Estimated by a model fitted to DFT

Crystal  Functional  Work of interfacial separation [J m⁻²]
Pm-3m NiAl(111) on P63/mmc Ti3SiC2(0001)  ML-estimated r2SCAN+rVV10  4.36